These calculated values have been blurred a little, so none is exact

We ran approximate HSE06 on O on As's site next to Zn on Ga's site in zinc-blende GaAs (F-43m) and found that its E_b (Fermi energy at mid-gap, > 0 is attractive) is 0.76 eV.
We ran approximate HSE06 on a substitutional gold dopant next to a substitutional tellurium dopant in diamond cubic silicon (Fd3̄m) and found that its E_b (neutral pair from neutral constituents, > 0 is attractive) is 2.03 eV.
When magnesium incorporated on the hafnium sublattice next to tin incorporated on the hafnium sublattice in monoclinic hafnium oxide is calculated with approximate HSE06, the E_b ((Mg_{Hf}-Sn_{Hf})⁰ formed from Mg_{Hf}⁰ + Sn_{Hf}⁰, > 0 is attractive) is 0.6 eV.
When the silicon vacancy next to an oxygen interstitial defect in zincblende GeSi (F4̄3m) (an ordered alloy) is calculated with approximate HSE06 (remark: v_Si–O_i(-2) can rearrange into a lower defect), the E_b ((V_{Si}-Oᵢ)⁻² formed from V_{Si}⁻² + Oᵢ⁰, > 0 is attractive) is 1.36 eV.